cubic AuZn(110) deposited on cubic Rb2PtCl6(110) was studied in ML-r²SCAN+rVV10 (remark: this method failed a lab check), where its separation work equals 0.51 J/m2.